Within ML-r²SCAN+rVV10, amorphous 50.3ZrO₂–38SiO₂–11.7Al₂O₃ (mol%) (remark: a learned potential made the glass) is found to have an energy of formation of -3.31 eV atom⁻¹.
A (101) slab of K₂N₂SO₅ [Pnma] (from the bulk band edges) was studied in ML-HSE06 hybrid DFT, where its VBM depth below vacuum equals 6.94 eV.
Within ML-r2SCAN meta-GGA, ZnO(0001) covered by Sm is found to have a γ_int of -7.10 J m-2.
Within ML-r²SCAN+rVV10, LiYb6SbTe15O41 [P21] is found to have a conduction-band effective mass of 48 m_e.
A pair of Fe_Hf and Hf_Fe antisite defects in Fe₂HfSb [Fm3̄m] (charge: 0) was studied in ML-r2SCAN meta-GGA, where its defect formation energy E_form of a closely spaced antisite pair equals 2.56 eV.
A (201) slab of MoOF [C2/m] was studied in ML-r²SCAN+U+rVV10, where its surface energy σ equals 1.06 J m-2.
Ca₆RhZn [P3̄1c] was studied in ML-r2SCAN meta-GGA, where its formation energy equals -0.18 eV atom⁻¹.
Co2Ti3N4 [R-3m] was studied in ML-GGA-PBEsol, where its G-modulus equals 140 GPa.
V₃O₅ [Cc] was studied in ML-r2SCAN meta-GGA, where its estimated bandgap equals 0.00 eV.
a-Si₀.₈₈Zr₀.₁₂O₁.₆₈₇N₀.₂₀₉ was studied in ML-r²SCAN with HSE06's shift (remark: a learned potential made the glass; this method failed a lab check), where its estimated optical gap E_opt from Tauc extrapolation equals 5.11 eV.
the monolayer GaS/Ti(101̄0) interface was studied in ML-r²SCAN+rVV10, where its unrelaxed work of separation W_sep equals 6.65 J m-2.
A neutral Ge-site vacancy in ordered OsGe₀.₂₅Si₀.₇₅ [P2₁] (Ge-rich chemical potentials) was studied in ML-r2SCAN meta-GGA, where its ΔEf equals 2.28 eV.
Within ML-BEEF-vdW, on RPBE's structures, a (121) slab of La₃Ni₄Ge₄ [Immm] is found to have a BEEF-vdW-computed energy of adsorption for CO of -1.55 eV.
amorphous SiO2/HfO2 with an oxide layer of Sc, at 3.6×10¹⁴ cations/cm² was studied in ML-r2SCAN meta-GGA (remark: a learned potential made the glass; this method failed a lab check; the HfO2 is largely crystalline), where its ΔVth equals -0.118 V.
A neutral Al-site vacancy in Sr₇Al₇In₇BiC [P4̄2m] (Al-rich chemical potentials) was studied in ML-r2SCAN meta-GGA, where its ΔEf equals 0.58 eV.
Within ML-r²SCAN+U, Ba₂MgFe₂Sb₂F₁₇ [P1̄] is found to have a G-modulus of 21.6 GPa.
C₂H₆O₆V₂Os [P2₁/c] was studied in ML-HSE06 hybrid DFT, where its estimated bandgap equals 1.98 eV.
K5OBr2I [Immm] was studied in ML-r²SCAN+rVV10, where its conduction-band effective mass equals 0.42 m_e.
cubic LaSe(100)/cubic Y₂O₃(110) was studied in ML-r²SCAN+rVV10 (remark: this method failed a lab check), where its work per unit area to separate the interface into two free surfaces equals 0.96 J m-2.
Within ML-HSE06 hybrid DFT, Co₂HfRuO₆ [P2₁/c] (remark: without LO-TO splitting) is found to have a maximum zone-center phonon frequency (no LO-TO splitting) of 736 cm^-1.
Within ML-r²SCAN+rVV10, BaSrTh₂Sb₂ [Pmn2₁] is found to have a formation energy of -0.84 eV atom⁻¹.
Within ML-r²SCAN+rVV10, a-Ca₀.₅₁Hf₀.₂Si₀.₁₇Al₀.₁₂O₁.₂₀₆N₀.₁₄₉ (remark: a learned potential made the glass) is found to have a density ρ of 4.32 g/cm3.
Within ML-r2SCAN meta-GGA, a neutral N-site vacancy in Cl₄GaN₃ [P6₃/mmc] (N-rich chemical potentials) is found to have a ΔEf of 1.43 eV.
Within ML-HSE06 hybrid DFT, a (100) slab of VSi₂O₇ [I4mm] (from the bulk band edges) is found to have a VBM depth below vacuum of 8.88 eV.
Within ML-HSE06, on the structure from r²SCAN+rVV10, Hg₂MoSe₄ [I4₁32] is found to have a high-frequency dielectric constant (HSE06) of 10.2.
Within ML-r²SCAN+rVV10, MgPdS₃ [R3̄] is found to have a B0 of 85 GPa.
Within ML-r2SCAN meta-GGA, amorphous 56.8HfO₂–22.6Ta₂O₅–14.2TiO₂–6.5Y₂O₃ (mol%) (remark: a learned potential made the glass) is found to have an ε(0) of 19.6.
Within ML-r2SCAN meta-GGA, YAgSe₂ [Cm] (temp. 300 K) is found to have a kL (no isotope scattering) of 1.08 W/(m·K).
the monolayer InSe/Rh(111) interface was studied in ML-r²SCAN+rVV10, where its unrelaxed work of separation W_sep equals 1.19 J m-2.
A dilute Co solute in Zr [P6/mmm] was studied in ML-r2SCAN meta-GGA, where its enthalpy of dissolution of the solute from its elemental form equals 0.89 eV.
Within ML-r²SCAN+rVV10, C₂₂H₁₈Br₂F₂O₈ [C2/m] is found to have a hole effective mass mp* of 7.4 m_e.
Within ML-r2SCAN meta-GGA, TaFe₄Si [P6̄m2] is found to have an estimated bandgap of 0.00 eV.